All values below are estimates from a machine-learned model of what the named method would give, not calculations or measurements. Some random noise has been added.

For a system consisting of S at a site normally held by Si at the interface of LaGe on Si(001) (remark: an idealized interface), the ML-r2SCAN minimum segregation energy (interface minus semiconductor interior, at the most favourable site) is -2.5 eV.
Within the ML-HSE06 approximation, the overall binding energy for the Al3SnV complex in Ge (Fd-3m) (remark: all defects neutral) takes the value 2.2 eV.
In this work, the impurity-modified work of separation for the Bi(0001)/N-ended tungsten carbide-type TaN(10-12) interface after the addition of B at 6.8 atoms per nm² (remark: not checked against measurements) at the ML-r2SCAN level is 0.03 J/m2.
For substitutional C and a single Ni atom replacing Ge in adjacent positions in the germanium lattice, ML-HSE06 gives the pair stabilization energy (energy saved by combining two neutral defects into a neutral complex) as 0.7 eV.
The short answer is that the ML-HSE06 total vacancy-dopant binding energy for a vacancy whose nearest neighbours include two Zn and one Ga in germanium (remark: all defects neutral) is 2.5 eV.
The table lists the ML-r2SCAN work of separation (relaxed separated slabs minus the joined interface, per unit area, with the impurity on its preferred side) for the Co(0001)-on-tetragonal zirconia-type ZrO2(001) interface carrying O at a dose of 1.2e15 cm^-2 (remark: not checked against measurements) as 0.03 J/m2.
Within the ML-HSE06 approximation, the defect-pair binding energy (all species neutral, positive for attraction) for a pair of adjacent defects in monoclinic ZrO2 comprising the Fe interstitial and one Mn atom in an interstitial position takes the value 0.2 eV.
Here the dopant segregation energy (positive if the dopant prefers the semiconductor interior to every interface site) for Al at a site normally held by Si at the interface between ErSi and Si(110) (remark: an idealized interface) is given by ML-r2SCAN as about -0.8 eV.
Turning to BN (P63/mmc) containing the Ta interstitial and Ga at a site normally held by B as nearest neighbours, the ML-HSE06 neutral binding energy (referenced to the two isolated neutral defects, positive if pairing is favoured) amounts to about 1.4 eV.
